Estimates, from a fitted model

# ML-estimated thermal conductivity [W/(m K)]; ML-estimated polycrystalline bulk modulus [GPa]
V₀.₇Ag₀.₂Ir₀.₀₄Au₀.₀₆: 6.6, 174
Cs6BiSb: 0.430, 11.9
GeSe₆Te₂: 0.78, 22.8
Rb₀.₁₅K₂.₈₅Sb: 0.87, 14.0
BeS₄Se₃Y₂Zn₃: 1.55, 60
As₇Cu₂ErGe₄V: 1.90, 86
BeHgPS₄: 1.36, 40.0
KFe2Br5: 0.95, 16.1
BiPtS (Pbca): 6.6, 102
bromine monochloride: 1.24, 7.5
copper(II) iodide: 1.48, 17.6
Mg2SnGeAs4: 4.80, 60
H₂HfS₂SrTe₂: 1.11, 28.1
As₀.₉P₀.₁: 3.73, 37.8
K4PbCl6: 0.69, 16.3
BeMnNiO₄: 6.1, 185